Approximate values from a learned model:

When a Mg-for-Ga substitution in Ga2GeTe (#122) (in the growth environment that most promotes this defect) is calculated with ML-r²SCAN+rVV10 with HSE06 band edges (remark: further charges may be stable), the formation energy with Fermi level in mid gap is 1.19 eV.

We ran ML-DFT-r2SCAN on Zn3N2 (#194) (temperature: 300) and found that its mean lattice thermal conductivity with one isotope of each element at 300 K by the Boltzmann equation in r2SCAN is 3.3 W/(m K).

We ran ML-r²SCAN+rVV10 on bilayer ZrNI (remark: this method failed a lab check) and found that its work of separation is 0.261 J/m².

When P-3m1 MgBr2(0001) on Fm-3m MgO(100) is calculated with ML-r²SCAN+rVV10 (remark: this method failed a lab check), the work of separation is 0.25 J/m².

When amorphous Ti54Ni36Nb10 oxide is calculated with ML-DFT-r2SCAN (remark: a learned potential made the glass), the static dielectric constant is 24.7.

When BiOCl monolayer/Au(100) is calculated with ML-r²SCAN+rVV10 with HSE06 band edges (remark: this method failed a lab check), the electron barrier is 0.00 eV.

We ran ML-r²SCAN+rVV10 on Sr2Mg3 (R-3m) and found that its bulk modulus is 22.7 GPa.

We ran ML-r²SCAN+rVV10 on the (211) surface plane of BaNaCdSiSe4 (#82) and found that its surface energy is 0.45 J/m2.